These calculated values have been blurred a little, so none is exact

compound & symmetry & case & functional & remark & result \\
\hline
aluminum nitride (AlN) & - & Mg_{Al}–Zn_{Al} & approximate HSE06 & - & E_bind for (Mg_{Al}-Zn_{Al})²⁻ from Mg_{Al}⁻ + Zn_{Al}⁻ (energy released on pairing) -0.57 eV \\
monoclinic zirconia & P21/c & Mg_{Zr}–Ti_{Zr} & approximate HSE06 & the host may rearrange around Mg_Zr–Ti_Zr(+2); the host may rearrange around Mg_Zr–Ti_Zr(+1) & (2+/+) level relative to the valence band maximum 0.13 eV \\
4H-silicon carbide & - & C_{i}–O_{i} & approximate HSE06 & - & (0/-) level relative to the valence band maximum 3.27 eV \\
monoclinic HfO2 & P21/c & vacancy of O next to a vacancy of O & approximate HSE06 & - & E_bind for (V_{O}-V_{O})³⁻ from V_{O}²⁻ + V_{O}⁻ (energy released on pairing) 0.56 eV \\
alpha-quartz silica & P3221 & Al_{Si}–Ga_{Si} & approximate HSE06 & - & E_bind for Fermi energy at the conduction band edge (energy released on pairing) -1.23 eV \\
zinc-blende GaAs & F-43m & Be on Ga's site next to a vacancy of As & approximate HSE06 & v_As can rearrange into a lower defect & E_bind for neutral defects (energy released on pairing) 1.72 eV \\
wurtzite beryllium oxide & P63mc & V_{O}–H_{i} & approximate HSE06 & - & E_bind for (V_{O}-H_{i})³⁺ from V_{O}²⁺ + H_{i}⁺ (energy released on pairing) -1.26 eV \\
HZO (HfZrO4) & Pc & V_{O}–V_{Zr}, an ordered alloy & approximate HSE06 & the host may rearrange around v_O–v_Zr(+2); a lower state of v_O–v_Zr(+2) may be missing; v_Zr(0) can rearrange into a lower defect; the host may rearrange around v_Zr(0); v_Zr can rearrange into a lower defect & E_bind for Fermi level at the host's own trapped hole's level (energy released on pairing) 1.25 eV \\
α-alumina & - & Y_{Al}–Zr_{Al} & approximate HSE06 & - & (0/-) level relative to the valence band maximum 7.1 eV \\
2H-MoS2 & P63/mmc & Se on S's site next to a vacancy of Mo & approximate HSE06 & Se_S–v_Mo(-3) may not be converged & (2-/3-) level relative to the valence band maximum 1.38 eV \\
TiC & Fm-3m & Ag migration by the vacancy mechanism, rock-salt, on Ti's site, paired with a vacancy of Ti & approximate r2SCAN & The search reached its limit of time before it had tried every likely hop, so a lower path is likelier than usual; The C atoms round a vacancy of Ti can bond to each other in many ways, of which a search meets only some & energy barrier for three-dimensional migration 5.56 eV \\
cubic diamond (carbon) & - & B_{C}–B_{C} & approximate HSE06 & - & E_bind for (B_{C}-B_{C})⁻ from B_{C}⁻ + B_{C}⁻ + h⁺ (energy released on pairing) 0.14 eV \\
h-BN & P63/mmc & Si on B's site next to Si on B's site & approximate HSE06 & - & (2+/+) level relative to the valence band maximum 2.85 eV \\
gallium nitride (GaN) & - & Cd_{Ga}–S_{N} & approximate HSE06 & - & (+/0) level's depth below the conduction band minimum 3.34 eV \\
rhombohedral lanthanum aluminate & R-3c & V_{La}–H_{i} & approximate HSE06 & the host may rearrange around v_La–H_i(+2); a lower state of v_La–H_i(+2) may be missing & E_bind for (V_{La}-H_{i})²⁺ from V_{La}⁺ + H_{i}⁺ (energy released on pairing) 1.74 eV \\
silicon (Si) & - & Au_{Si}–Se_{Si} & approximate HSE06 & - & E_bind for (Au_{Si}-Se_{Si})⁰ from Au_{Si}⁻ + Se_{Si}⁺ (energy released on pairing) 1.97 eV \\